ML-r²SCAN+rVV10 predicts that a-B0.596N0.404:H (11 at.% H, 1.639 g/cc) (remark: a learned potential made the glass) has a ΔE_f of -0.65 eV per atom. ML-r²SCAN+rVV10 predicts that amorphous Zr96Ti4 oxide (remark: a learned potential made the glass) has a ΔE_f of -3.66 eV per atom. ML-r²SCAN+rVV10 gives a-WPSiOx (W:P:Si = 79:13:8) (remark: a learned potential made the glass) a ΔE_f of -2.25 eV per atom. ML-r²SCAN+rVV10 predicts that a-ZnInWOx (Zn:In:W = 39:35:26) (remark: a learned potential made the glass) has a ΔE_f of -1.90 eV per atom.